Compound & Theory & Remark & Estimated Tauc gap [eV] \\
\hline
non-crystalline Si$_{23.3}$Ba$_{5.5}$Ta$_{5.5}$O$_{65.8}$ & ML-r2SCAN with HSE06's shift & a learned potential made the glass; this method failed a lab check & 5.43 \\
non-crystalline Pb$_{29.9}$Hf$_{13.4}$O$_{56.7}$ & ML-r2SCAN with HSE06's shift & a learned potential made the glass; this method failed a lab check & 2.87 \\
amorphous S63Pb37 oxide & ML-r2SCAN with HSE06's shift & a learned potential made the glass; this method failed a lab check & 5.12 \\
non-crystalline Zr$_{20}$Hf$_{9.1}$Al$_{7.3}$O$_{52.8}$N$_{10.8}$ & ML-r2SCAN with HSE06's shift & a learned potential made the glass; this method failed a lab check & 3.90 \\
non-crystalline Si$_{31.5}$Al$_{4.7}$O$_{51}$N$_{12.8}$ & ML-r2SCAN with HSE06's shift & a learned potential made the glass; this method failed a lab check & 5.95 \\
amorphous Sr24Sb20Si18Te38 & ML-r2SCAN with HSE06's shift & a learned potential made the glass; this method failed a lab check & 1.24 \\
non-crystalline GaSeS (atomic ratio Ga:Se:S = 48:22:30) & ML-r2SCAN with HSE06's shift & a learned potential made the glass; this method failed a lab check & 1.95 \\
non-crystalline Zr$_{27.8}$Si$_{7.7}$B$_{3.1}$O$_{33.2}$N$_{28.3}$ & ML-r2SCAN with HSE06's shift & a learned potential made the glass; this method failed a lab check & 3.33 \\
amorphous As$_{10}$Ga$_{14}$S$_{76}$ & ML-r2SCAN with HSE06's shift & a learned potential made the glass; this method failed a lab check & 2.02 \\
non-crystalline Si$_{18.3}$Hf$_{12}$Ge$_{3}$O$_{66.7}$ & ML-r2SCAN with HSE06's shift & a learned potential made the glass; this method failed a lab check & 6.03 \\
amorphous Ga18Ge5Te52Se25 & ML-r2SCAN with HSE06's shift & a learned potential made the glass; this method failed a lab check & 0.75 \\
non-crystalline AlGeSe (atomic ratio Al:Ge:Se = 23:43:34) & ML-r2SCAN with HSE06's shift & a learned potential made the glass; this method failed a lab check & 1.21 \\
non-crystalline Si$_{35.6}$Al$_{6.8}$O$_{10.4}$N$_{47.3}$ & ML-r2SCAN with HSE06's shift & a learned potential made the glass; this method failed a lab check & 4.76 \\
non-crystalline YSiSb (atomic ratio Y:Si:Sb = 13:78:9) & ML-r2SCAN with HSE06's shift & a learned potential made the glass; this method failed a lab check & 1.36 \\
non-crystalline B$_{24.9}$Nb$_{9.5}$Ba$_{2.2}$O$_{63.4}$ & ML-r2SCAN with HSE06's shift & a learned potential made the glass; this method failed a lab check & 4.60 \\
non-crystalline Zr$_{20.3}$Ti$_{10.8}$La$_{2.7}$O$_{66.2}$ & ML-r2SCAN with HSE06's shift & a learned potential made the glass; this method failed a lab check & 4.40 \\
amorphous B67Al16Si11Mg6 oxide & ML-r2SCAN with HSE06's shift & a learned potential made the glass; this method failed a lab check & 7.42 \\
amorphous Cr62Mg38 oxynitride with 30% N & ML-r2SCAN with HSE06's shift & a learned potential made the glass; this method failed a lab check & 3.33 \\
amorphous Te73Sn18Al9 oxide & ML-r2SCAN with HSE06's shift & a learned potential made the glass; this method failed a lab check & 3.58 \\
amorphous W94Zr6 oxide & ML-r2SCAN with HSE06's shift & a learned potential made the glass; this method failed a lab check & 3.96 \\
amorphous B44Al38Mg15Si3 oxynitride with 42% N & ML-r2SCAN with HSE06's shift & a learned potential made the glass; this method failed a lab check & 4.97 \\
non-crystalline Zr$_{20.4}$Sr$_{13.1}$Al$_{5}$O$_{61.5}$ & ML-r2SCAN with HSE06's shift & a learned potential made the glass; this method failed a lab check & 5.32 \\
amorphous Si57B21P15As7 oxide & ML-r2SCAN with HSE06's shift & a learned potential made the glass; this method failed a lab check & 6.53 \\
amorphous Hf52Si38Mg10 oxide & ML-r2SCAN with HSE06's shift & a learned potential made the glass; this method failed a lab check & 5.90 \\
non-crystalline Zr$_{23.6}$Bi$_{9.2}$La$_{2.5}$O$_{64.7}$ & ML-r2SCAN with HSE06's shift & a learned potential made the glass; this method failed a lab check & 3.98 \\
amorphous Al57B35Hf8 oxide & ML-r2SCAN with HSE06's shift & a learned potential made the glass; this method failed a lab check & 6.28 \\
amorphous Al78Si22 oxynitride with 42% N & ML-r2SCAN with HSE06's shift & a learned potential made the glass; this method failed a lab check & 4.73 \\
non-crystalline Hf$_{24}$Sr$_{9.5}$Ba$_{4.6}$O$_{62}$ & ML-r2SCAN with HSE06's shift & a learned potential made the glass; this method failed a lab check & 5.44 \\
non-crystalline Ta$_{24.7}$Lu$_{5.4}$O$_{69.9}$ & ML-r2SCAN with HSE06's shift & a learned potential made the glass; this method failed a lab check & 4.73 \\
non-crystalline AsSbS (atomic ratio As:Sb:S = 53:27:20) & ML-r2SCAN with HSE06's shift & a learned potential made the glass; this method failed a lab check & 0.61 \\
non-crystalline Hf$_{22.3}$Si$_{5.8}$Sr$_{3.1}$Zr$_{3.1}$O$_{65.6}$ & ML-r2SCAN with HSE06's shift & a learned potential made the glass; this method failed a lab check & 5.57 \\
non-crystalline GeSbTeSe (atomic ratio Ge:Sb:Te:Se = 23:16:30:31) & ML-r2SCAN with HSE06's shift & a learned potential made the glass; this method failed a lab check & 0.88 \\